Estimated by a model fitted to DFT

Compound & Symmetry & System & Functional & Remark & Result \\
\hline
2H-MoS2 & P63/mmc & substitutional selenium on the sulfur sublattice beside a hafnium atom occupying a molybdenum site & estimated HSE06 & - & binding energy for all-neutral constituents 0.06 eV \\
Ge-I & - & Br on the Ge site next to W substituting for Ge & ML-HSE06 & - & binding energy of the neutral pair 1.33 eV \\
wurtzite BeO & - & nearest-neighbour configuration of substitutional Ca on the Be site and one Re atom in place of a host Be atom & ML-estimated HSE06 & shallow levels aren't counted & position of the +2/+1 level above the VBM 3.78 eV \\
wurtzite AlN & - & complex of lanthanum at an aluminum site and substitutional titanium on the aluminum sublattice & ML-predicted HSE06 & shallow levels aren't counted & position of the +1/0 level above the VBM 3.62 eV \\
bixbyite Y2O3 & - & first-neighbour pair formed by one Be atom in an interstitial position and an extra H atom between lattice sites & surrogate HSE06 & - & defect-pair binding energy for Be_i(+2) + H_i(-1) → Be_i–H_i(+1) 1.18 eV \\
SnO2 & P42/mnm & +3 state of diffusing I interstitials, rutile & ML-HSE06 & - & migration barrier 1.31 eV \\
zinc-blende GaP & - & extra O atom between lattice sites directly beside Zn substituting for Ga & ML-HSE06 & - & binding energy (positive if they attract) (between neutral defects) 0.03 eV \\
anatase TiO2 & - & Zr_Ti substitution beside an Y_Ti substitution & ML-HSE06 & shallow levels aren't counted & 0/-1 ionization level above the VBM 0.96 eV \\
HfO2 & Pca21 & Lu-on-Hf substitution paired with substitutional Te on the O site at nearest-neighbour distance & estimated HSE06 & - & binding energy of the neutral pair 1.65 eV \\
Al2O3 & C2/m & C on interstitial sites [0], θ-phase & surrogate r2SCAN & - & migration barrier 1.5 eV \\
3C-SiC & F-43m & single Ni atom replacing C as a nearest neighbour of substitutional Bi on the C site & ML-estimated HSE06 & - & binding energy (positive if they attract) (Fermi level at the conduction band's bottom) 0.98 eV \\
m-ZrO2 & - & Al_Zr-Ta_Zr complex & ML-HSE06 & - & binding energy (positive if they attract) (Al_Zr(-1) + Ta_Zr(0) → Al_Zr–Ta_Zr(-1)) 0.09 eV \\